Estimated by a model fitted to DFT

[surrogate HSE06 hybrid DFT] monoclinic HfO2 in P21/c, vacancy of O next to interstitial vanadium (V, which isn't a vacancy) (remark: shallow levels aren't counted): (2-/3-) defect level above the top of the valence band = 5.67 eV
[ML-predicted r2SCAN] AlAs, As-site N with an adjacent As vacancy, q = -2, zinc-blende: migration barrier = 2.62 eV
[surrogate HSE06] β-Si3N4, Be atom occupying a Si site next to a vacant Si site: binding energy when E_F lies at the valence band's top = 2.06 eV
[surrogate HSE06] zinc-blende GaP, Se on P's site next to Zr on Ga's site: fixed-charge binding energy for Se_P(+1) + Zr_Ga(-1) → Se_P–Zr_Ga(0) = 0.83 eV